Surrogate-model predictions

alpha-quartz SiO2 (P3221), Hf on Si's site next to interstitial Fe
functional: ML-DFT-HSE06
binding energy of the complex (positive if bound) for neutral pair from neutral constituents: 0.47 eV

cubic diamond (C), copper in an interstitial position paired with vanadium in an interstitial position
functional: ML-estimated DFT-HSE06
binding energy of the complex (positive if bound) for Cu_i[+] + vanadium_i[2+] -> (Cu_i-vanadium_i)[3+]: -1.18 eV

bixbyite In2O3, molybdenum-nitrogen pair (Mo_In–N_i)
functional: estimated DFT-HSE06
binding energy of the complex (positive if bound) for Mo_In[3+] + N_i[2+] -> (Mo_In-N_i)[5+]: -2.14 eV

diamond-cubic Ge (Fd-3m), C on Ge's site next to interstitial Cr
functional: ML-estimated DFT-HSE06
binding energy of the complex (positive if bound) for neutral pair from neutral constituents: 0.4 eV

rutile GeO2 (P42/mnm), Fe on Ge's site next to a vacancy of Ge
functional: ML-predicted DFT-HSE06
binding energy of the complex (positive if bound) for neutral pair from neutral constituents: 0.91 eV

ZnTe (F-43m), P on Te's site next to Sn on Zn's site
functional: ML-predicted DFT-HSE06
binding energy of the complex (positive if bound) for P_Te[-] + Sn_Zn[0] -> (P_Te-Sn_Zn)[-]: 0.3 eV

baddeleyite (ZrO2), arsenic-barium pair (AsO–BaZr)
functional: ML-DFT-HSE06
binding energy of the complex (positive if bound) for As_O[+] + Ba_Zr[2-] -> (As_O-Ba_Zr)[-]: 1.38 eV

2H-WSe2, iron-tungsten pair (Fe_i–W_i)
functional: surrogate DFT-HSE06
binding energy of the complex (positive if bound) for Fe_i[+] + W_i[2+] -> (Fe_i-W_i)[3+]: -0.49 eV